At the ML-r²SCAN with HSE06 band edges level, a FeB4/AlGaN2(10-10) Schottky contact (remark: this method failed a lab check) shows a ΦBn of 1.61 eV.
At the ML-r²SCAN with HSE06 band edges level, a PtAs/O-terminated diamond(001) Schottky contact (remark: this method failed a lab check) shows a ΦBn of 2.78 eV.
According to ML-r²SCAN with HSE06 band edges, a V3Pt/O-terminated diamond(111) Schottky contact (remark: this method failed a lab check) has a ΦBn of 3.01 eV.
According to ML-r²SCAN with HSE06 band edges, a Nb3In/AlN(0001) Schottky contact (remark: this method failed a lab check) has a ΦBn of 2.50 eV.
According to ML-r²SCAN with HSE06 band edges, a PdBi2/Si(111) Schottky contact, with S segregated at the interface (remark: this method failed a lab check) has a ΦBn of 0.54 eV.
According to ML-r²SCAN with HSE06 band edges, Ti3AlC2 on β-Ga2O3(100) (remark: this method failed a lab check) has a ΦBn of 0.02 eV.
According to ML-r²SCAN with HSE06 band edges, Ti2Pd on BeTe(001) (remark: this method failed a lab check) has a ΦBn of 1.73 eV.
According to ML-r²SCAN with HSE06 band edges, a Tl/Ge(111) Schottky contact (remark: this method failed a lab check) has a ΦBn of 0.68 eV.
At the ML-r²SCAN with HSE06 band edges level, a TaPd2/BeTe(001) Schottky contact (remark: this method failed a lab check) shows a ΦBn of 1.99 eV.
At the ML-r²SCAN with HSE06 band edges level, a Ni2Se3/GaN(0001) Schottky contact (remark: this method failed a lab check) shows a ΦBn of 0.45 eV.
According to ML-r²SCAN with HSE06 band edges, a Ta2Si/AlN(0001) Schottky contact (remark: this method failed a lab check) has a ΦBn of 2.25 eV.
At the ML-r²SCAN with HSE06 band edges level, a Ti2AlC/diamond(110) Schottky contact (remark: this method failed a lab check) shows a ΦBn of 4.48 eV.